Formula & Symmetry & Theory & Spin splitting Δ$_{CB}$ [meV] \\
\hline
KLi6Lu2Ga3At12 & C2 & ML-r2SCAN + SOC & 27.0 \\
Rb$_2$Li$_4$ThMg$_2$H$_6$S$_{10}$ & #57 & ML-r2SCAN + SOC & 0.0 \\
Li$_2$In$_2$TeS$_3$ & #5 & ML-r2SCAN + SOC & 4.3 \\
Na$_3$Al$_2$RhO$_6$ & #12 & ML-r2SCAN + SOC & 0.0 \\
RaSrV4F24 & I222 & ML-r2SCAN + SOC & 0.0 \\
Ca$_3$TeSe$_2$ & #71 & ML-r2SCAN + SOC & 0.0 \\
K$_2$BaMgSnPtS$_{19}$ & #15 & ML-r2SCAN + SOC & 0.0 \\
AgBiF4 & P2/m & ML-r2SCAN + SOC & 0.0 \\
C$_{16}$H$_{13}$Br$_6$N$_5$O & #1 & ML-r2SCAN + SOC & 0.3 \\
KCd$_2$Br$_5$ & #149 & ML-r2SCAN + SOC & 0.0 \\
Ag$_2$Ta$_2$(As$_2$O$_7$)$_3$ & #176 & ML-r2SCAN + SOC & 0.0 \\
BiSAt & #156 & ML-r2SCAN + SOC & 137.1 \\